NaLiZnV2O7 (P2_1/c) was studied in ML-DFT-r2SCAN, where its heat of formation equals -2.37 eV per atom.